Surrogate-model predictions

## α-GaN, complex of a Br_N substitution and rhenium on the gallium site
surrogate HSE06 results
binding energy of the +3 complex: -0.82 eV

## β-Si3N4, 1NN complex of Zn on the Si sublattice with one Sn atom in place of a host Si atom
ML-predicted HSE06 results
remark: shallow levels aren't counted
-2/-4 thermodynamic level below the CBM: 0.79 eV

## cubic BN, extra, interstitial sodium atom beside an O_N substitution
ML-HSE06 results
defect-pair binding energy for O_N(-1) + Na_i(+1) → O_N–Na_i(0): 2.11 eV

## α-CaF2, interstitial Cr atom as a nearest neighbour of a vacant Ca site
ML-predicted HSE06 results
remark: shallow levels aren't counted
ε(0/-1) − E_V: 5.51 eV

## SiGe (F-43m), Re_i(-1), ordered zinc-blende
ML-predicted r2SCAN results
diffusion barrier: 1.36 eV

## α-Al2O3 (R-3c), Ca_Al-Zn_Al complex
surrogate HSE06 results
remark: shallow levels aren't counted
ε(-1/-2) referenced to the valence band edge: 1.85 eV

## ZrSiO4 (I41/amd), Ca on Si's site next to interstitial C
ML-estimated HSE06 results
remark: shallow levels aren't counted
ε(+4/+3) referenced to the valence band edge: 0.32 eV

## cubic Y2O3, complex of As in place of one O atom and Si replacing an Y atom
ML-predicted HSE06 results
remark: shallow levels aren't counted
transition level above valence band (+3/+2): 1.93 eV

## quartz-type GeO2, Na on the Ge site paired with Si on the Ge site
ML-estimated HSE06 results
charge-conserving binding energy for Na_Ge(-2) + Si_Ge(0) → Na_Ge–Si_Ge(-2): 0.41 eV

## HfZrO4 (Pc), complex of Cu replacing a Hf atom and a Sc atom occupying a Hf site, an ordered alloy
ML-predicted HSE06 results
binding energy associated with Cu_Hf(0) + Sc_Hf(-1) → Cu_Hf–Sc_Hf(-1): 0.62 eV

## monoclinic ZrO2, Be replacing a Zr atom paired with substitutional Re on the Zr sublattice
ML-estimated HSE06 results
remark: shallow levels aren't counted
+1/0 charge-state transition energy above the VBM: 2.67 eV

## diamond-cubic Ge (Fd-3m), Ca atom occupying a Ge site paired with a F interstitial
ML-HSE06 results
remark: shallow levels aren't counted
+1/-1 thermodynamic level (from VBM): 0.18 eV

## zinc-blende InP, Cu on In's site next to interstitial Cu
ML-predicted HSE06 results
equilibrium binding energy at the conduction band's bottom: 1 eV

## GaSb, interstitial N atom carrying total charge +1, zinc-blende
estimated r2SCAN results
energy barrier for diffusion (excluding formation): 0.79 eV

## rhombohedral LaAlO3, Li at a La site beside Hf substituting for Al
estimated HSE06 results
neutral binding energy: 5.3 eV

## monoclinic Ga2O3, Se substituting for O next to Ti in place of one Ga atom
ML-HSE06 results
fixed-charge binding energy for Se_O(0) + Ti_Ga(+1) → Se_O–Ti_Ga(+1): -0.17 eV

## silicon, S_Si-Na_i pair
estimated HSE06 results
complex binding energy, S_Si(0) + Na_i(+1) + e⁻ → S_Si–Na_i(0): 0.78 eV

## alpha-quartz SiO2 (P3221), V_Si vacancy paired with a N_i interstitial
ML-predicted HSE06 results
charge-neutral pair binding energy: 4.11 eV

## 4H-SiC (P63mc), interstitial N atom adjacent to substitutional Pd on the C site
ML-predicted HSE06 results
binding energy of the 0 complex: 1.48 eV

## wurtzite AlN (P63mc), interstitial C next to the Na_Al substitutional defect
surrogate HSE06 results
complex binding energy with E_F at the conduction band's bottom: -1.27 eV

## polar orthorhombic HfO2, Na on Hf's site next to interstitial H
ML-HSE06 results
remark: shallow levels aren't counted
0/-2 ionization level above the VBM: 1.39 eV

## HfSiO4 (I41/amd), substitutional Ta on the Hf site and Y substituting for Hf side by side
ML-estimated HSE06 results
binding energy of the -1 complex: 0.05 eV

## zinc-blende ZnS, mobile interstitial Sn carrying total charge +4
estimated r2SCAN results
long-range migration barrier: 1.74 eV

## W, Sr_W-V_W pair, bcc
ML-predicted r2SCAN results
migration barrier: 2.26 eV

## c-In2O3, Be on In's site next to Y on In's site
surrogate HSE06 results
energy released by the reaction Be_In(-1) + Y_In(0) → Be_In–Y_In(-1): 0.19 eV

## ZnTe, Br(i), q = -1, zinc-blende
estimated r2SCAN results
migration barrier: 0.94 eV

## cassiterite (SnO2), Ge_Sn-Nb_Sn complex
ML-estimated HSE06 results
binding energy (attraction positive) for Ge_Sn(+1) + Nb_Sn(+1) → Ge_Sn–Nb_Sn(+2): -0.17 eV

## cubic GaAs, first-neighbour pair formed by Ca at a site normally held by Ga and substitutional Ge on the Ga site
estimated HSE06 results
fixed-charge binding energy (q = 0): 0.32 eV

## cuprite Cu2O, Be replacing a Cu atom next to Ti substituting for Cu
ML-estimated HSE06 results
pair binding energy for a Fermi level at the conduction band's bottom: 0.47 eV

## InGaZnO4 (P2/m), V_Ga defect adjacent to Ti on the In sublattice, an ordered alloy
ML-HSE06 results
defect-pair binding energy for Ti_In(+1) + v_Ga(-2) → Ti_In–v_Ga(-1): 0.9 eV

## 2H-WS2 (P63/mmc), Ti on W's site next to Y on W's site
ML-predicted HSE06 results
charge-neutral pair binding energy: 0.59 eV

## zinc-blende GaP (F-43m), Ga_P-H_i pair
ML-HSE06 results
energy released by the reaction Ga_P(-2) + H_i(+1) → Ga_P–H_i(-1): 1.86 eV